Learned estimates of DFT results for known or invented materials:

With ML-r2SCAN+SOC, we obtain for IrAsTe in P21/c a k-linear conduction-band spin-splitting coefficient of 0.000 eV Å.
With ML-r2SCAN meta-GGA, we obtain for Ca2Pt5Ge3 in Ibam a ρλ product along the best axis of 20 ×10⁻¹⁶ Ω m².
Calculations on Hf substituting for Sc (HfSc) in Rb4YSc3S8 in R-3m with ML-HSE06 hybrid DFT (remark: further charges may be stable) yield a donor ionization energy (+1/0) of 0.2 eV.
Calculations on N10H8Ti2 in P21 with ML-r2SCAN meta-GGA yield a r2SCAN band gap without spin-orbit coupling of 1.5 eV.